These calculated values have been blurred a little, so none is exact

Calculations on the +3 state of In_i in AlAs (zinc-blende) with approximate r2SCAN yield a rate-limiting migration barrier (in all three dimensions) of 1.44 eV.

Calculations on migration of interstitial antimony in BN (P63/mmc) (hexagonal, charge +1, unpaired electrons: 2) with approximate r2SCAN yield an activation energy for migration (within the (0 0 1) plane) of 0.37 eV.

Calculations on Cl on O's site next to N on O's site in α-Al2O3 with approximate HSE06 yield a position of the +1/0 level above the VBM of 3.06 eV.

Calculations on zinc at a gallium site beside beryllium on the gallium site in β-Ga2O3 with approximate HSE06 yield a pair binding energy at total charge -2 of -0.35 eV.

With approximate HSE06, we obtain for the nearest-neighbour pair of interstitial H and the O-on-N substitution in orthorhombic Si2N2O a binding energy for O_N(+1) + H_i(-1) → O_N–H_i(0) of 3.02 eV.

With approximate HSE06, we obtain for a single Si atom replacing Ge directly beside one Si atom in place of a host Ge atom in diamond-cubic Ge (Fd-3m) a binding energy for all-neutral constituents of 0.58 eV.

Calculations on interstitial C diffusion in GaP (F-43m) (zinc-blende, charge +2) with approximate r2SCAN yield a rate-limiting migration barrier (in all three dimensions) of 1.53 eV.

Calculations on F on O's site next to Ti on Hf's site in HfZrO4 (Pc) (an ordered alloy) with approximate HSE06 yield a CBM-referenced depth of ε(+2/+1) of 4.96 eV.

With approximate HSE06, we obtain for a single H interstitial and one La atom in place of a host Zr atom side by side in zircon, ZrSiO4 a transition level above valence band (0/-2) of 5.22 eV.

With approximate HSE06, we obtain for interstitial Cu atoms, q = +1 in TiO2 (rutile) a migration barrier (along [0 0 1]) of 0.05 eV.

Calculations on Cl_i, q = +1 in bixbyite Y2O3 with approximate r2SCAN yield a hopping barrier for long-range diffusion (in all three dimensions) of 1.6 eV.

Calculations on a complex of the C-on-Si substitution and substitutional Sb on the Si site at nearest-neighbour separation in diamond cubic Si (Fd-3m) with approximate HSE06 yield a thermodynamic +1/0 level above the valence band of 1.04 eV.

Calculations on Mn in interstitial configuration in charge state +1 in AlN (P63mc) (wurtzite) with approximate r2SCAN (remark: The lowest form's or the saddle's largest moves, in the smaller cell and then in HSE06, add up to over 0.8 Å, so HSE06's value is less sure; At the highest saddle the closed shell isn't the lowest electronic state; If the spin changes on the way, to 4 unpaired electrons, the barrier in r2SCAN could be as low as 0.92 eV; If the spin changes on the way, to 4 unpaired electrons, the barrier in HSE06 could be as low as 0.72 eV; If the spin changes on the way, to 2 unpaired electrons, the barrier in r2SCAN in the smaller cell could be as low as 1.69 eV) yield a rate-limiting migration barrier (within the (0 0 1) plane) of 3.33 eV.

Calculations on Y at a site normally held by Hf paired with the F-on-O substitution at nearest-neighbour distance in polar orthorhombic HfO2 with approximate HSE06 yield a thermodynamic +1/0 level above the valence band of 0.21 eV.

With approximate HSE06, we obtain for calcium replacing a gallium atom beside substitutional calcium on the gallium sublattice in wurtzite GaN an energy of the -1/-2 transition above the valence band top of 1.42 eV.

Calculations on the Zr_Sc substitutional defect as a nearest neighbour of a single F atom replacing O in cubic Sc2O3 (Ia-3) with approximate HSE06 yield a fixed-charge binding energy (q = -1) of 0.35 eV.

Calculations on C on the O sublattice with substitutional Mg on the Zr site as its nearest neighbour in monoclinic ZrO2 with approximate HSE06 yield a ε(-2/-4) referenced to the valence band edge of 3.94 eV.

With approximate HSE06, we obtain for the Cl_Te-Cl_Te complex in zinc-blende ZnTe (remark: the host may rearrange around Cl_Te–Cl_Te(0); the host may rearrange around Cl_Te(-1)) a charge-conserving binding energy for Cl_Te(-1) + Cl_Te(+1) → Cl_Te–Cl_Te(0) of 0.82 eV.

With approximate r2SCAN, we obtain for vacancy-mediated Re_Ti (V_Ti partner) in rock-salt TiN a rate-limiting migration barrier (in all three dimensions) of 4.15 eV.

With approximate HSE06, we obtain for B in place of one Mg atom in rock-salt MgO a distance of the +1/0 level below the conduction band of 1.11 eV.

With approximate HSE06, we obtain for one Cu atom in place of a host Zn atom directly beside the Zn monovacancy in wurtzite ZnO a binding energy of the +1 complex of -0.13 eV.

Calculations on a H_i interstitial in ZB GaAs with approximate HSE06 yield a location of ε(+1/-1) above the valence band edge of 1.24 eV.

With approximate HSE06, we obtain for a Si_Hf substitution next to Ti at a Hf site in hafnon, HfSiO4 a binding energy of the pair in charge state 0 of 0.29 eV.

Calculations on a vacant S site beside Re in place of one Mo atom in 2H-MoS2 (P63/mmc) with approximate HSE06 (remark: the donor level of Re_Mo is probably too deep) yield a binding energy of the complex formed via Re_Mo(+1) + v_S(0) → Re_Mo–v_S(+1) of 0.08 eV.

With approximate HSE06, we obtain for a vacant O site next to a V_O vacancy in α-quartz GeO2 (P3121) (remark: v_O–v_O(+2) may not be converged) a binding energy (positive if they attract) (v_O(0) + v_O(+2) → v_O–v_O(+2)) of 0.49 eV.

With approximate HSE06, we obtain for N on S's site next to O on S's site in tungstenite (WS2) (P63/mmc) a binding energy evaluated at mid-gap of 0.15 eV.

With approximate HSE06, we obtain for the nearest-neighbour configuration of the Sb_Si substitutional defect and Sn occupying one Ge site in zinc-blende SiGe (an ordered alloy) (remark: Sn_Ge(0) can rearrange into a lower defect) a binding energy when E_F lies at the conduction band's bottom of 0.16 eV.

With approximate HSE06, we obtain for the S_C-V_C pair in diamond a defect-pair binding energy for S_C(0) + v_C(-2) → S_C–v_C(-2) of 9.83 eV.

Calculations on H at an interstitial site with the N interstitial as its nearest neighbour in 4H-SiC (P63mc) with approximate HSE06 (remark: N_i can rearrange into a lower defect) yield a fixed-charge binding energy for H_i(+1) + N_i(-1) → H_i–N_i(0) of 3.35 eV.

Calculations on the F interstitial with one B atom in place of a host Si atom as its nearest neighbour in low quartz (SiO2) with approximate HSE06 (remark: B_Si–F_i(0) can rearrange into a lower defect; B_Si–F_i can rearrange into a lower defect; F_i can rearrange into a lower defect) yield a charge-neutral pair binding energy of 2.18 eV.

With approximate HSE06, we obtain for interstitial H in zinc-blende CdTe a transition level above valence band (+1/-1) of 1.13 eV.